BL FeTe | ML-r2SCAN+rVV10 (remark: this method failed a lab check) | work of separation 0.324 J/m²
BL SbTe$_2$I$_2$ | ML-r2SCAN+rVV10 (remark: this method failed a lab check) | work of separation 0.253 J/m²
BL InSnTe$_3$ | ML-r2SCAN+rVV10 (remark: this method failed a lab check) | work of separation 0.303 J/m²
BL Zr$_2$SiAsTe$_2$ | ML-r2SCAN+rVV10 (remark: this method failed a lab check) | work of separation 0.412 J/m²
BL SrAsSe$_3$ | ML-r2SCAN+rVV10 (remark: this method failed a lab check) | work of separation 0.272 J/m²
BL VTcTe$_4$ | ML-r2SCAN+rVV10 (remark: this method failed a lab check) | work of separation 0.351 J/m²
BL BiSe$_2$O$_5$(OH) | ML-r2SCAN+rVV10 (remark: this method failed a lab check) | work of separation 0.300 J/m²
BL Mg$_2$In$_2$Te$_5$ | ML-r2SCAN+rVV10 (remark: this method failed a lab check) | work of separation 0.244 J/m²